Machine-learning estimates, not calculations

When a cubic CoSi(110)/cubic NdMg₂(110) stack is calculated with ML-predicted r2SCAN+rVV10, the ideal work of separation is 2.86 J m-2.
We ran ML-predicted r2SCAN+rVV10 on a cubic Cs₂SnCl₆(111)/rhombohedral RbHoSe₂(0001) stack and found that its ideal work of separation is 0.3 J m-2.
We ran ML-predicted r2SCAN+rVV10 on a monoclinic CoGe(110)/cubic YN(100) stack (remark: this method failed a lab check: work of separation) and found that its ideal work of separation is 1.6 J m-2.
We ran ML-predicted r2SCAN+rVV10 on a tetragonal SrHCl(001)/monoclinic AlNbO₄(001) stack and found that its ideal work of separation is 0.31 J m-2.